formula  space group  functional  total (electronic + ionic) dielectric constant
monoclinic MgAg2HfSe4  C2/c  ML-HSEsol  20.4
triclinic AuInSnS3  P-1  ML-r2SCAN and HSE06  22.4
monoclinic NiMo2O7  P2/c  ML-r2SCAN+U and HSE06  13.3
orthorhombic NaSr4SiS4  Ccce  ML-r2SCAN and r2SCAN+rVV10  10.9
triclinic C17H15N5O2  P1  ML-r2SCAN and r2SCAN+rVV10  3.91
LaLuTi2O7  P21  ML-r2SCAN+U and HSE06  51.5
orthorhombic Cs2CaH4  Pnma  ML-DFT (r2SCAN)  8.1
orthorhombic Sb2Se5  Pbam  ML-DFT (r2SCAN)  25.7
BiTaO4  I41/amd  ML-DFT (r2SCAN)  53.4
GaRhSe3  Pnma  ML-r2SCAN and r2SCAN+rVV10  10.9
hexagonal SrSi(CO3)2  P63/m  ML-r2SCAN+U, with HSE06's ε∞  6.9
tetragonal BeFe10Te2S9  I-4m2  ML-r2SCANh  11.0